| Compound | Space group | Case | Method | Result |
|---|---|---|---|---|
| Tl2Pb2O3 | R-3m | at 300 kelvin | ML-r2SCAN meta-GGA | isotopically pure κph 1.3 W/(m·K) |
| MgCd4Se5 | P3m1 | at 300 K | ML-r2SCAN meta-GGA | isotopically pure κph 5 W/(m·K) |
| Li3Ga5Te2PbSe8 | Cmc2_1 | temperature: 300 | ML-r²SCAN+rVV10 | r2SCAN-BTE orientationally averaged lattice thermal conductivity at 300 K in the isotopically pure limit 1.1 W/(m·K) |
| Na3CuAg2As2 | C2/m | - | ML-r2SCAN meta-GGA | r2SCAN-BTE orientationally averaged lattice thermal conductivity at 300 K in the isotopically pure limit 1.3 W/(m·K) |
| KErS2 | R-3m | at 300 kelvin | ML-r²SCAN+rVV10 | isotopically pure κph 6 W/(m·K) |
| Na2V6MoWO22 | R3m | at 300 kelvin | ML-r2SCAN meta-GGA | isotopically pure κph 1.4 W/(m·K) |
| CaGa2Te4 | Pbca | temperature: 300 | ML-r²SCAN+rVV10 | r2SCAN-BTE orientationally averaged lattice thermal conductivity at 300 K in the isotopically pure limit 0.9 W/(m·K) |
| MgTa2O6 | P-31m | at 300 kelvin | ML-r2SCAN meta-GGA | isotopically pure κph 5 W/(m·K) |
| La2SiO4 | P21 | at 300 K | ML-r2SCAN meta-GGA | isotopically pure κph 2.4 W/(m·K) |
| Ag3TaTe4 | P-43m | at 300 kelvin | ML-r²SCAN+rVV10 | isotopically pure κph 2.1 W/(m·K) |
| Cs4Li2Be4Al2Se9S | P2_1 | - | ML-r²SCAN+rVV10 | r2SCAN-BTE orientationally averaged lattice thermal conductivity at 300 K in the isotopically pure limit 0.8 W/(m·K) |
| Co4W2Se3S9 | R-3 | at 300 K | ML-r²SCAN+rVV10 | isotopically pure κph 13 W/(m·K) |
| Ge2SiSe6 | C2/c | - | ML-r²SCAN+rVV10 | r2SCAN-BTE orientationally averaged lattice thermal conductivity at 300 K in the isotopically pure limit 1.0 W/(m·K) |
| La3SbAu4Se3O7 | P21 | - | ML-r²SCAN+rVV10 | r2SCAN-BTE orientationally averaged lattice thermal conductivity at 300 K in the isotopically pure limit 1.1 W/(m·K) |
| Cu4Sn3GeO12 | Ima2 | at 300 kelvin | ML-r2SCAN meta-GGA | isotopically pure κph 7 W/(m·K) |
| Ag2ScGaTe3Se | P1 | temperature: 300 | ML-r2SCAN meta-GGA | r2SCAN-BTE orientationally averaged lattice thermal conductivity at 300 K in the isotopically pure limit 0.6 W/(m·K) |
| LaYMg2Ga2Te8 | P2_12_12_1 | temperature: 300 | ML-r²SCAN+rVV10 | r2SCAN-BTE orientationally averaged lattice thermal conductivity at 300 K in the isotopically pure limit 0.8 W/(m·K) |
| Sr10Hf5Zr3Ti2N20 | P2/m | at 300 kelvin | ML-r2SCAN meta-GGA | isotopically pure κph 4 W/(m·K) |
| ErVO4 | I41/a | - | ML-r2SCAN meta-GGA | r2SCAN-BTE orientationally averaged lattice thermal conductivity at 300 K in the isotopically pure limit 7 W/(m·K) |
| NdMnSbO6 | Pnma | at 300 K | ML-r²SCAN+U | isotopically pure κph 9 W/(m·K) |
| Zn4HfN4 | P321 | at 300 K | ML-r2SCAN meta-GGA | isotopically pure κph 4 W/(m·K) |
| BaCaMgH6 | R3 | at 300 K | ML-r2SCAN meta-GGA | isotopically pure κph 4 W/(m·K) |
| SbCu2O2(AsO4) | Pnma | at 300 K | ML-r2SCAN meta-GGA | isotopically pure κph 1.7 W/(m·K) |
| Rb3GaF6 | Fm-3m | at 300 kelvin | ML-r2SCAN meta-GGA | isotopically pure κph 1.0 W/(m·K) |